Machine-learning estimates, not calculations

1. cubic Li₂S(110) on tetragonal LaCuOSe(100): surrogate r2SCAN+rVV10 W_sep 0.64 J m-2
2. cubic MgRh₂O₄(100) on spinel ZnRh₂O₄(100): surrogate r2SCAN+rVV10 W_sep 4.63 J m-2
3. orthorhombic Zr₃AlN(010) on antifluorite K₂S(111): surrogate r2SCAN+rVV10 (remark: this method failed a lab check: work of separation) W_sep 0.83 J m-2
4. Pm-3m TiRe(110) on Pa-3 RuTe2(110): surrogate r2SCAN+rVV10 (remark: this method failed a lab check: work of separation) W_sep 3.35 J m-2
5. tetragonal Ti₂N(210) on orthorhombic CrSBr(001): surrogate r2SCAN+rVV10 (remark: this method failed a lab check: work of separation) W_sep 0.66 J m-2
6. Cmce Bi2TeO6(010) on Pmc21 AlInN2(010) [wurtzite (10-10)]: surrogate r2SCAN+rVV10 W_sep 1.53 J m-2
7. P63/mmc Zr(10-10) on Fd-3m Si(111): surrogate r2SCAN+rVV10 (remark: this method failed a lab check: work of separation) W_sep 3.63 J m-2
8. Hf(0001) on top of B-terminated TaB₂(0001) (aluminium diboride type): surrogate r2SCAN+rVV10 (remark: this method has passed no lab check, and failed one on pairs that react) W_sep 6.7 J m-2
9. hexagonal YGa₂(101̄1) on trigonal Ti₂O(101̄0): surrogate r2SCAN+rVV10 W_sep 3.11 J m-2
10. tetragonal Ta₂Si(101) on trigonal AgScSe₂(101̄2): surrogate r2SCAN+rVV10 (remark: this method failed a lab check: work of separation) W_sep 2.04 J m-2
11. tetragonal Mo₅Si₃(100) on anti-K2NiF4-type Ca₄P₂O(001): surrogate r2SCAN+rVV10 (remark: this method failed a lab check: work of separation) W_sep 2.07 J m-2
12. cubic Rb₂TeCl₆(111) on rhombohedral GeSb₂Te₄(0001): surrogate r2SCAN+rVV10 W_sep 0.22 J m-2
13. NaCl-type LaBi(100) on Fe2P-type Pd₂Si(0001): surrogate r2SCAN+rVV10 W_sep 1.74 J m-2
14. cubic LaS(100) on cubic SnTe(100): surrogate r2SCAN+rVV10 (remark: this method failed a lab check: work of separation) W_sep 1.02 J m-2
15. P4/mmm CoPt(001) on Fd-3m YPt2(111): surrogate r2SCAN+rVV10 W_sep 3.95 J m-2
16. hexagonal Be(101̄1) on hexagonal GaN(101̄0): surrogate r2SCAN+rVV10 (remark: this method failed a lab check: work of separation) W_sep 2.13 J m-2